Machine-learning estimates, not calculations

Task: estimate the ML-r²SCAN+rVV10 result for C2/m TaSb2(001) on top of R-3m KLaO2(10-14) (remark: this method failed a lab check: work of separation).
Answer: interface separation energy 1.1 J/m²